an ML model of a dielectric-dependent hybrid + SOC gives the PbTi$_{0.25}$Ge$_{0.75}$O$_3$/La$_{0.5}$Y$_{0.5}$Al$_{0.75}$Ga$_{0.25}$O$_3$ heterojunction, coherently strained to (001)-oriented NaNbO$_3$ (remark: this method failed a lab check) an electron barrier from the first layer into the second of 3.04 eV.
ML-DFT (r2SCAN) predicts that the (20$\bar{2}$5) surface of ScTi$_3$Nb$_2$Se$_3$S$_6$ (R3m) has a work function of 4.83 eV.
ML-hybrid DFT (HSE06) predicts that glassy gallium-arsenic-selenium (24 at.% Ga, 26 at.% As and 50 at.% Se) (remark: a learned potential made the glass) has a predicted gap without tail states of 2.19 eV.
ML-r2SCAN+rVV10 gives Ca$_3$AlP$_3$ (Pnma) a mean lattice thermal conductivity with one isotope of each element at 300 K by the Boltzmann equation in r2SCAN of 3.6 W/(m K).
ML-r2SCAN with HSE06 band edges predicts that a $\mathrm{Va_{F}}$ center in InTiF$_5$ (Immm) (remark: further charges may be stable) has a transition level above valence band (0/-1) of 2.73 eV.
ML-DFT (r2SCAN) predicts that Cd2Ge2AsSb3 (C2) has a mean lattice thermal conductivity with one isotope of each element at 300 K by the Boltzmann equation in r2SCAN of 4.4 W/(m K).
ML-r2SCAN with HSE06 band edges gives a $\mathrm{N_{O}}$ center in Zn$_2$SiO$_4$ (zinc orthosilicate) (Pnma) (remark: further charges may be stable) a transition level above valence band (+1/0) of 0.52 eV.
ML-DFT (r2SCAN) gives Hf$_3$Th$_3$O$_4$ (Fmm2) a predicted band gap of 0.00 eV.
ML-DFT (r2SCAN) predicts that Mo$_2$Ir$_3$B$_5$ (Imm2) has a plasma frequency of 4.16 eV.
ML-r2SCAN on a learned potential's paths gives gallium vacancy hopping in Sc$_2$Ga$_2$MoPd$_2$ (Pnma) (path: the easiest) a migration barrier of 1.22 eV.
ML-r2SCAN with HSE06's shift predicts that glassy antimony-phosphorus-tellurium-selenium (33 at.% Sb, 5 at.% P, 41 at.% Te and 21 at.% Se) (remark: a learned potential made the glass; this method failed a lab check) has a predicted Tauc gap of 0.84 eV.
an ML model of a dielectric-dependent hybrid + SOC predicts that the LaAl$_{0.25}$Sc$_{0.75}$O$_3$/LaScO$_3$ heterojunction, coherently strained to (001)-oriented PbSnO$_3$ (remark: this method failed a lab check) has a hole barrier from the first layer into the second of 0.01 eV.
ML-DFT (r2SCAN) predicts that La$_2$O$_2$Te (lanthanum oxytelluride) (I4/mmm) has a static dielectric constant of 22.0.
ML-r2SCAN+rVV10 predicts that the (100) surface of Zn2ZrON2 (Cmc21) has an ionization energy of 5.66 eV.
ML-DFT (r2SCAN) predicts that the (211) surface of Mg$_2$Ni$_6$N (Fm$\bar{3}$m) has a surface energy of 1.91 J/m².
ML-hybrid DFT (HSE06) gives Ra$_2$SiSe$_4$ (P2$_1$/c) a predicted band gap of 3.26 eV.